Surrogate-model predictions

w-AlN, substitutional P on the N sublattice beside a Ca atom occupying an Al site by ML-estimated HSE06 → pair binding energy (Ca_Al(+1) + P_N(+2) → Ca_Al–P_N(+3)) 2.29 eV
monoclinic HfO2 (P21/c), interstitial Li atom next to Y at a site normally held by Hf by ML-estimated HSE06 → complex binding energy with E_F at the host's own trapped hole's level -0.01 eV
zinc-blende GaP, Mg_Ga-F_i pair by surrogate HSE06 → defect-pair binding energy for Mg_Ga(-1) + F_i(-1) → Mg_Ga–F_i(-2) -0.01 eV
zinc-blende CdTe, carbon substituting for tellurium next to an iron atom at an interstitial site by ML-HSE06 → binding energy of the neutral pair 2.24 eV
zinc-blende InP (F-43m), Cd atom occupying an In site paired with substitutional Sr on the In sublattice by ML-estimated HSE06 → binding energy (attraction positive) for Cd_In(-1) + Sr_In(+1) → Cd_In–Sr_In(0) 0.44 eV
4H-SiC, Mg_Si-Sn_C complex by ML-estimated HSE06 → binding energy (positive if they attract) (Mg_Si(-2) + Sn_C(0) → Mg_Si–Sn_C(-2)) 0.07 eV
HfZrO4 (Pc), C_Zr-Ge_Zr pair, an ordered alloy by surrogate HSE06 → complex binding energy for total charge +3 0.76 eV
cubic Y2O3, first-neighbour pair formed by N on the O sublattice and the Be-on-Y substitution by ML-estimated HSE06 → binding energy of the +2 complex 3.13 eV